Estimated by a model fitted to DFT

Cu2GeTe3(010)/Ba2BiSbO6(11-20) interface | ML-predicted r²SCAN+rVV10 (remark: this method failed a lab check: work of separation) | work per unit area to separate the interface into two free surfaces: 0.54 J/m^2
Cu3Au(100)/ZrMo2(100) interface | ML-predicted r²SCAN+rVV10 | work per unit area to separate the interface into two free surfaces: 3.84 J/m^2